Output of a DFT surrogate for real and hypothetical materials:

When HfNiTe (space group F-43m) is calculated with ML-r²SCAN, the shear modulus is 53 GPa.

When Pd3Ti3Zn2 (space group Pmmm) is calculated with ML-r²SCAN, the shear modulus is 48.3 GPa.